# Properties predicted by machine learning (not first-principles results)

Compound	Space group	System	Functional	Remark	Result
Zr₇Sr₂O₁₆	R-3	V(Sr) migration, ion charge: 2, path: the easiest	ML-r2SCAN on a learned potential's paths	-	migration barrier 1.4 eV
a-AlSiYOx (Al:Si:Y = 52:39:9)	-	-	ML-r²SCAN	a learned potential made the glass	predicted gap with tail states 4.5 eV
Pnma SrZrO3(001) on P4mm PbTiO3(100)	-	-	ML-r2SCAN+rVV10 with HSE06 band edges	-	ΔEv (SrZrO₃ relative to PbTiO₃) -1.1 eV
orthorhombic Bi₂SiO₅(100)/cubic LiBr(100) heterostructure	-	-	ML-r2SCAN+rVV10 with HSE06 band edges	-	ΔEv (Bi₂SiO₅ relative to LiBr) -0.8 eV